a FeNi$_3$(110)/Cs$_2$PtC$_2$(10-10) Schottky contact was studied in ML-r²SCAN+rVV10 with HSE06 band edges (remark: this method failed a lab check), where its electron barrier height equals 0.68 eV.